Estimates, from a fitted model

# ML-estimated enthalpy of formation [eV/atom]; ML-estimated bulk modulus [GPa]
Rb4Mo5O17 | -2.1 24
NdCo0.25Al0.75O2.985 | -3.4 190
LiCaO2 | -2.5 80
AgO6Pt3 (space group Cmmm, no. 65) | -0.54 200
Rb2Mn3Ru3S10 | -0.8 30
Ta2AgClO8 | -1.7 75
BrHoO | -3.3 47
Nb2S5 | -1.0 46